A fitted model's guesses for real and hypothetical materials (not simulated directly):

* Al₃Sc(111) deposited on V-ended V₃Si(111): ML-r2SCAN+rVV10 (remark: this method failed a lab check) separation work 3.2 J/m2
* rhombohedral MoS₂(0001)/cubic Cu₃TaS₄(110): ML-r2SCAN+rVV10 (remark: this method failed a lab check) ideal work of separation (W_sep) 0.4 J/m2
* BiHg₂Ba₂SeS (I4mm): ML-r2SCAN+rVV10 (remark: without LO-TO splitting) top zone-centre optical mode 236 cm^-1
* TiTbO₃F (C2/m): ML-r2SCAN conduction-band effective mass 7 m₀
* GaAs0.125P0.625Sb0.25/In0.375Ga0.625As0.25P0.75 on GaAs0.25P0.75(110): ML-HSE06 with spin–orbit coupling (remark: this method failed a lab check) valence-band edge of the first layer above that of the second layer 0.4 eV
* a-Ge₀.₁₅Te₀.₁₈S₀.₆₇: ML-r2SCAN (remark: a learned potential made the glass) static dielectric constant 9
* Pt₂CoYAs₂ (I422): ML-r2SCAN estimated band gap 0.0 eV
* SnLu₂O₄ (P2₁/c): ML-r2SCAN εs 20
* ZnRbB₆ (Cmce): ML-r2SCAN enthalpy of formation -0.1 eV/atom
* Al₃Cu₂NiZrSc₂ (Amm2): ML-r2SCAN unscreened plasma frequency 3.3 eV
* gadolinium titanium niobate (GdTiNbO₆) (Pnc2): ML-r2SCAN effective mass of a hole (m*h) 4 m₀
* Immm LiC(011) on I41/a HfGeO4(112): ML-r2SCAN+rVV10 (remark: this method failed a lab check) ideal work of separation (W_sep) 1.5 J/m2
* NaPrFe(CN)6 (P-31c): ML-r2SCAN enthalpy of formation -0.3 eV/atom
* Ca2Ga2O5 (Imm2): ML-r2SCAN shear modulus μ 57 GPa
* Ca₇Ba₂F₁₈ (P1̄): ML-HSE06 clamped-ion dielectric permittivity ε(∞) 2.2
* cubic MgAg(110)/rhombohedral Sr₂NI(0001): ML-r2SCAN+rVV10 (remark: this method failed a lab check) ideal work of separation (W_sep) 0.3 J/m2
* Au₃Ti₃C₂ (101̄0) surface (P6₃/mmc): ML-r2SCAN workfunction 4.5 eV
* Sn₃Al₂DyGd₅ (100) surface (C2/m): ML-r2SCAN workfunction 3.2 eV
* BeNaPSe₄ (Cmmm): ML-r2SCAN effective mass of a hole (m*h) 1.1 m₀
* interface between PdSn and AlP(001): ML-r2SCAN with HSE06 band edges (remark: this method failed a lab check) n-type SBH 0.8 eV
* amorphous silicon hafnium oxynitride (Hf/(Si+Hf) = 0.45, N/(N+O) = 0.5): ML-r2SCAN+rVV10 (remark: a learned potential made the glass) elastic modulus 151 GPa
* In₄Bi₂O₉ (041) surface (Pbam), from the bulk band edges: ML-r2SCAN valence band maximum below the vacuum level 6.3 eV
* Os₂AlTi₆₃Sc₄Cs (P4mm): ML-r2SCAN bulk modulus K 87 GPa
* PuPaCd₂O₈ (100) surface (Cmmm), from the bulk band edges: ML-HSE06 valence band maximum below the vacuum level 7.6 eV